AlCuSiGeN4 in R3m
functional: ML-r2SCAN+rVV10
splitting of the top two valence bands: 0.083 eV

Cs2RbGaAs2 in Ibam
functional: ML-r2SCAN+rVV10
splitting of the top two valence bands: 0.113 eV

BaCa4HfTiTe9 in P-3m1
functional: ML-r2SCAN+rVV10
splitting of the top two valence bands: 0.010 eV

Rb2ZnSnSe4 in I-42m
functional: ML-r2SCAN+rVV10
splitting of the top two valence bands: 0.002 eV

Na3Zn2PaO6 in Fm-3m
functional: ML-r2SCAN meta-GGA
splitting of the top two valence bands: 0.010 eV

Ra2Mn3Cu3PO4 in C2/m
functional: ML-r2SCAN meta-GGA
splitting of the top two valence bands: 0.212 eV

Tl2Ag2HfSe4 in C2/m
functional: ML-r2SCAN meta-GGA
splitting of the top two valence bands: 0.295 eV

Rb2HgP4S8 in P-1
functional: ML-r2SCAN+rVV10
splitting of the top two valence bands: 0.048 eV

CsKCdF4 in I4mm
functional: ML-r2SCAN meta-GGA
splitting of the top two valence bands: 0.023 eV

La3SiGeClO8 in P1
functional: ML-r2SCAN meta-GGA
splitting of the top two valence bands: 0.016 eV

K4CaF6 in I-42d
functional: ML-r2SCAN meta-GGA
splitting of the top two valence bands: 0.000 eV

C12H15Cl3 in P-1
functional: ML-r2SCAN+rVV10
splitting of the top two valence bands: 0.045 eV

Sr2PtGeO6 in P2_1/c
functional: ML-r2SCAN meta-GGA
splitting of the top two valence bands: 0.000 eV

Cs2MnSnSe4 in Fddd
functional: ML-r2SCAN+rVV10
splitting of the top two valence bands: 0.001 eV

C14H12K2O5 in P-1
functional: ML-r2SCAN+rVV10
splitting of the top two valence bands: 0.009 eV

KRbY2O4 in P-6m2
functional: ML-r2SCAN+rVV10
splitting of the top two valence bands: 0.003 eV

C16H14CaO8 in C2/c
functional: ML-r2SCAN+rVV10
splitting of the top two valence bands: 0.003 eV

Rb2BaThSe4 in P2/m
functional: ML-r2SCAN+rVV10
splitting of the top two valence bands: 0.056 eV

Cs2CaIF3 in Immm
functional: ML-r2SCAN+rVV10
splitting of the top two valence bands: 0.012 eV

Hf4Ni4GaGe2Sb in I-42m
functional: ML-r2SCAN meta-GGA
splitting of the top two valence bands: 0.003 eV

RbWSbO6 in Ima2
functional: ML-r2SCAN meta-GGA
splitting of the top two valence bands: 0.018 eV

CH8BLiN2O in C2/c
functional: ML-r2SCAN+rVV10
splitting of the top two valence bands: 0.001 eV

SrHg2O2Br2 in P2_1/c
functional: ML-r2SCAN meta-GGA
splitting of the top two valence bands: 0.001 eV

Ba3(TlO3)2 in Pnnm
functional: ML-r2SCAN meta-GGA
splitting of the top two valence bands: 0.003 eV